Surrogate-model predictions

Compound; Functional; W_sep [J/m²]
monoclinic Pt₃Si(101̄)/tetragonal Zr₃Si(110) junction; estimated r2SCAN+rVV10; 5.09
tetragonal TiGa₃(001)/cubic Mo₃Si(100) junction; estimated r2SCAN+rVV10; 3.9
I4mm BaSrTi2O6(110) [perovskite (100)] on Cmc21 Rb2Se3(010); estimated r2SCAN+rVV10; 0.75